Estimates, from a fitted model

For each compound: ML-estimated C_12 [gigapascals]; ML-estimated bulk modulus B [GPa]; ML-estimated CTE [×10⁻⁶ K⁻¹]
KSi2 is 24 29.8 24
MgRh2 is 130 158 11
K2SBr6 (Fm-3m) is 13 16.7 39
CeAl12Si10 is 52 84 10
CaBrCl is 13 21.2 23
Rb2Au is 6.4 9.3 43
EuCu0.4In1.6 is 24 43.5 20
MgNO3 is 39 56 22
Cu2SnS is 55 74 17
Tb2Pb2S5 is 35 57 13
cubic Cd0.037Zn0.703Fe0.18Cu0.08Al1.99O4 (Fd-3m) is 180 210 6.4
MgS2 is 38 68 12
Mo3Sb5.05Te1.95 is 71 107 10
NaCd4F9 is 57 84 21
Ni0.9977As0.0023 is 150 188 13
Ru0.65Au1.35 is 170 198 12
Ge0.84Tc0.16Br3.23 is 5.2 9.8 28
KTlCl2 is 9 18.1 33
W3Y7 is 46 68 9
tetragonal BrN (I4/mmm) is 5.6 7.7 41
As0.79V0.21 is 54 81 11
MnB2O4 is 140 193 6.0
cubic AgCu0.45Au2.55 (Fm-3m) is 130 153 15
KEu2MnF9 is 41 63 16